Approximate values from a learned model for materials that may not exist.

At the ML-r²SCAN level, ZrPtAl in Pnma shows an imaginary part of the dielectric function at 633 nm of 18.8.
According to ML-r²SCAN, orthorhombic Mg-Zn-Sn-Pd compound Mg4ZnSn6Pd in Fmmm has an imaginary part of the dielectric function at 633 nm of 21.9.
According to ML-r²SCAN, PtAlO4 in I41md has an imaginary part of the dielectric function at 633 nm of 2.1.
At the ML-r²SCAN level, tetragonal Mg-Cu-Au compound MgCu2Au in I4/mmm shows an imaginary part of the dielectric function at 633 nm of 6.3.
According to ML-r²SCAN, monoclinic Li-Sc-Pd-Pt compound LiSc5PdPt5 in C2/m has an imaginary part of the dielectric function at 633 nm of 10.2.
At the ML-r²SCAN level, cubic Y-Cu-Au-In compound YCuAuIn in F-43m shows an imaginary part of the dielectric function at 633 nm of 18.8.
At the ML-r2SCAN+rVV10 level, monoclinic thallium barium iodide TlBa5I5 in C2/m shows an imaginary part of the dielectric function at 633 nm of 3.0.
At the ML-r²SCAN level, rhombohedral Sc-Pd-Cu-Sn compound ScPd4CuSn2 in R-3m shows an imaginary part of the dielectric function at 633 nm of 12.7.
At the ML-r²SCAN level, tetragonal CoScPO in P4/nmm shows an imaginary part of the dielectric function at 633 nm of 9.9.
At the ML-r²SCAN level, rhombohedral La6Y14Cu3Si3Ge6Pt3 in R-3m shows an imaginary part of the dielectric function at 633 nm of 16.7.
At the ML-r²SCAN level, monoclinic Ni-Cu-Au compound Ni2Cu3Au2 in C2/m shows an imaginary part of the dielectric function at 633 nm of 18.9.
At the ML-r²SCAN level, trigonal La-Rh-Ir compound La5RhIr2 in P-31m shows an imaginary part of the dielectric function at 633 nm of 12.5.
At the ML-r²SCAN level, rhombohedral La-Pd compound La3Pd2 in R-3 shows an imaginary part of the dielectric function at 633 nm of 16.0.
According to ML-r²SCAN, Ba2CaRh7B2 in R-3m has an imaginary part of the dielectric function at 633 nm of 14.7.
At the ML-r2SCAN+rVV10 level, rhombohedral La8Co3Si2NiTe14 in R-3m shows an imaginary part of the dielectric function at 633 nm of 7.6.
At the ML-r²SCAN level, orthorhombic hafnium zinc silicide Hf4Zn3Si in Pmmm shows an imaginary part of the dielectric function at 633 nm of 19.0.
According to ML-r²SCAN, trigonal scandium platinum antimonide ScPtSb in P-3m1 has an imaginary part of the dielectric function at 633 nm of 15.3.
According to ML-r²SCAN, TaWB4 in Immm has an imaginary part of the dielectric function at 633 nm of 20.0.
At the ML-r²SCAN level, monoclinic Pd8Ge2S in C2/m shows an imaginary part of the dielectric function at 633 nm of 18.6.
According to ML-r²SCAN, Y4Ga3Au in Pmmm has an imaginary part of the dielectric function at 633 nm of 25.1.
According to ML-r²SCAN, orthorhombic Ca3Er5Si13Ir4Rh3 in Cmmm has an imaginary part of the dielectric function at 633 nm of 14.0.
At the ML-r²SCAN level, hexagonal Mg-Rh-In compound Mg2RhIn in P63/mmc shows an imaginary part of the dielectric function at 633 nm of 13.2.
According to ML-r²SCAN, tetragonal CaCu2B2Ru2W in I-4m2 has an imaginary part of the dielectric function at 633 nm of 21.2.
According to ML-r²SCAN, monoclinic GdGa2Cu2Ni2Ge2Pd2 in Cm has an imaginary part of the dielectric function at 633 nm of 18.0.
According to ML-r²SCAN, trigonal yttrium zirconium germanide YZr3Ge8 in P3m1 has an imaginary part of the dielectric function at 633 nm of 27.7.
According to ML-r2SCAN+rVV10, trigonal yttrium zirconium nitride Y4ZrN5 in P3m1 has an imaginary part of the dielectric function at 633 nm of 1.4.
At the ML-r²SCAN level, Ni4InOSb2 in P6/mmm shows an imaginary part of the dielectric function at 633 nm of 15.2.
At the ML-r²SCAN level, orthorhombic Sr-Pd-W compound SrPd2W10 in Fmmm shows an imaginary part of the dielectric function at 633 nm of 27.4.
At the ML-r²SCAN level, hexagonal Hf-Bi-Ga compound HfBiGa in P63/mmc shows an imaginary part of the dielectric function at 633 nm of 24.3.
According to ML-r²SCAN, orthorhombic Sm3P4Rh9 in Pbam has an imaginary part of the dielectric function at 633 nm of 22.7.
At the ML-r²SCAN level, orthorhombic Y-Ir-Zn-Pd compound YIrZnPd in Cmc21 shows an imaginary part of the dielectric function at 633 nm of 21.2.
According to ML-r²SCAN, Ti4Pd5Al in Pmmm has an imaginary part of the dielectric function at 633 nm of 16.3.